# Machine-learning estimates for real and hypothetical materials

| crystal | space group | method | ρλ along the worst axis [×10⁻¹⁶ Ω m²] |
|---|---|---|---|
| Mg3Au7 | C2/m | ML-r2SCAN | 14 |
| rhombohedral Sc2CrFe8C | R3m, rhombohedral | ML-r2SCAN | 30 |
| trigonal Sc3ZrSn2C2 | P3m1, trigonal | ML-r2SCAN | 164 |
| Pd9Si2Mg | P4/mmm | ML-r2SCAN | 14 |
| Zr2AuC | Pc | ML-r2SCAN | 27 |
| TiV12N3 | P-1 | ML-r2SCAN | 22 |
| orthorhombic Ca3ZrPt2 | Pnma, orthorhombic | ML-r2SCAN | 58 |
| MoAlGe | Cmcm | ML-r2SCAN | 29 |
| VRu2Ir | Ama2 | ML-r2SCAN | 10 |
| Co4Pt5 | I4/mmm | ML-r2SCAN | 12 |
| monoclinic Cr2V3Ti4 | C2/m, monoclinic | ML-r2SCAN | 22 |
| rhombohedral La3Y55Al2 | R32, rhombohedral | ML-r2SCAN | 64 |
| orthorhombic Y3Th9Ge2 | Immm, orthorhombic | ML-r2SCAN | 29 |
| trigonal Ta2NbTe4Se2 | P3m1, trigonal | ML-r2SCAN+rVV10 | 242 |
| YSeCu2 | I4/mmm | ML-r2SCAN | 42 |
| triclinic ordered CoSb1.5As0.5 | P-1, triclinic | ML-r2SCAN | 54 |
| tetragonal Hf4VCa3 | P4/mmm, tetragonal | ML-r2SCAN | 104 |
| rhombohedral BaSr4In2 | R-3m, rhombohedral | ML-r2SCAN | 143 |
| orthorhombic La5Sn6Pt2Au14 | Pbam, orthorhombic | ML-r2SCAN | 42 |
| orthorhombic TbSiSn2 | Cmmm, orthorhombic | ML-r2SCAN | 27 |
| tetragonal Th2Fe5C3 | P4/mbm, tetragonal | ML-r2SCAN | 51 |
| monoclinic Sc2Hf2Ti3 | C2/m, monoclinic | ML-r2SCAN | 31 |
| tetragonal Ti2TaZn3 | P4/mmm, tetragonal | ML-r2SCAN | 27 |
| rhombohedral DyScSi3Te7W18 | R3m, rhombohedral | ML-r2SCAN | 115 |
| monoclinic Ba3Zr4Si4Ag11Ru | C2/m, monoclinic | ML-r2SCAN | 62 |
| monoclinic Mn5Pd6Sn | P2/m, monoclinic | ML-r2SCAN | 38 |
| orthorhombic Sc9Zn3SO2 | Pnma, orthorhombic | ML-r2SCAN | 69 |
| tetragonal Co5CuGa4 | P4/mmm, tetragonal | ML-r2SCAN | 37 |
| Ca12Co5Ru | C2/m | ML-r2SCAN+rVV10 | 74 |
| hexagonal CaCo3Ag2 | P6/mmm, hexagonal | ML-r2SCAN | 22 |
| hexagonal YHfPt4Al2 | P-6m2, hexagonal | ML-r2SCAN | 27 |
| rhombohedral Ba2Mg6ZnAl | R-3m, rhombohedral | ML-r2SCAN | 49 |